Estimates, from a fitted model

# ML-estimated band gap [electron volts]; ML-estimated volume per atom [Å³]; ML-estimated formation enthalpy [eV/atom]; ML-estimated highest phonon frequency [cm⁻¹]
InP0.3As0.7S4 = 2.84, 24.6, -0.41, 505
Ag$_{2}$CdGeTeSe$_{3}$ = 1.17, 27.0, -0.31, 273
Ho$_{2}$PbO$_{4}$ = 3.40, 15.37, -3.1, 595
Li9Se3As = 2.82, 16.96, -1.2, 413
Cs$_{2}$SnI$_{2}$Br$_{2}$ = 2.11, 45.2, -1.4, 133
DyP$_{3}$H$_{6}$O$_{6}$ = 6.20, 12.06, -1.7, 2459
tetragonal LuZnPO (P4/nmm, tetragonal) = 2.00, 15.98, -2.0, 495
NdMoB$_{4}$ = 0.36, 11.10, -0.61, 852
Fe$_{0.9}$Co$_{0.1}$F$_{3}$ = 3.26, 12.94, -2.5, 618
Cs$_{2}$HfTa$_{4}$WO$_{16}$ = 3.67, 14.75, -2.9, 992
Ag$_{2}$Sr$_{0.85}$Ca$_{0.15}$SiS$_{4}$ = 2.16, 21.6, -1.0, 519
La3O4 = 4.65, 16.88, -3.7, 407
K1.2Rb0.8NaNbS4 = 2.98, 28.5, -1.4, 456
Mg2TeSe = 3.47, 29.1, -1.3, 295
BaCa2As2 = 1.86, 32.5, -1.3, 206
TlHCl4O15 = 4.79, 14.17, -0.21, 1948